Crystal	Space group	System	Method	Result
Ga3Mo	I4/mmm, no. 139	-	ML-r2SCAN	R at the reflectance dip 47 %
La11Ni4Sn9	Cmmm	-	ML-r2SCAN	DOS at the Fermi level 0.50 per eV per atom
La6Ir2In	C2/m	-	ML-r2SCAN	longitudinal sound velocity v_L 2.9 km s⁻¹
Cu2F8Pd	P2_1/c, no. 14	absolute temperature 300 K	ML-r2SCAN	phonon frequency at which cumulative κ_lat reaches 50% of the total 50 cm⁻¹
GeMg5S8Zn2	P2_1/c, no. 14	-	ML-r2SCAN+rVV10	maximum phonon wavenumber 396 cm⁻¹
MoTi2Zr	Fm-3m, no. 225	-	ML-r2SCAN	cohesive energy (E_coh) 5.1 eV per atom
Ba2FO3Sc	Pm, no. 6	-	ML-r2SCAN shifted to the HSE06 gap	direct absorption coefficient at 589 nm 0 per μm
GeSb2SiTi5	P4mm, no. 99	-	ML-r2SCAN	unscreened free-carrier plasma energy ħω_p 2.4 eV
SrLa2HfO6	P21/c	at 300 K	ML-r2SCAN	lattice thermal conductivity along the c axis 1.8 W/m-K
F11Fr3GeRbRh	R3, no. 146	-	ML-r2SCAN shifted to the HSE06 gap	long-wavelength refractive index 1.52
As4Cd2SnZr	I-4, no. 82	-	ML-r2SCAN+rVV10	vibrational free energy F_vib at T = 100 K 19 meV per atom
BiLa3O3	P4_2/mnm, no. 136	-	ML-r2SCAN shifted to the HSE06 gap	constringence 8
ordered TiI1.5Cl0.5	Pmn2_1, no. 31	-	ML-r2SCAN+U+rVV10 shifted to the HSE06 gap	direct absorption coefficient at 589 nm 0 per μm
Ba3MnSb2O9	C2/c	-	ML-r2SCAN+U shifted to the HSE06 gap	lowest photon energy with direct absorption coefficient α_dir ≥ 1 μm⁻¹ 3.6 eV
CaCeIn2Te4	P2/m, no. 10	-	ML-r2SCAN+rVV10	cohesive energy including spin-orbit coupling 3.6 eV per atom
RuCo5B4	C2/m	-	ML-r2SCAN	13 component of the elastic stiffness tensor in Voigt notation 176 GPa